ML-r²SCAN gives aluminum tungsten nitride (AlW2N5) (space group P3m1, trigonal) an estimated bandgap of 0.57 eV.
ML-r2SCAN with HSE06's shift gives a-Ba0.77Ti0.23O1.23 (remark: a learned potential made the glass; this method failed a lab check) an estimated E_Tauc of 4.19 eV.
ML-r2SCAN+rVV10 predicts that Ga2N3OZr8 (space group Cmcm, orthorhombic) has an estimated bandgap of 0.00 eV.
ML-r2SCAN+rVV10 predicts that Fr2NaLaCl6 (space group P312) has a formation energy per atom of -2.48 eV per atom.